Estimates for ideal, clean interfaces

[surrogate r2SCAN+rVV10] LaRh2(110) (Fd-3m)/LaPt2(100) (Fd-3m): work per unit area to separate the interface into two free surfaces = 3.1 J m⁻²
[surrogate r2SCAN+rVV10] yttrium dihydride (110) (Fm-3m)/bismuth telluride (0001) (R-3m) (remark: this method failed a lab check: work of separation): work per unit area to separate the interface into two free surfaces = 1.13 J m⁻²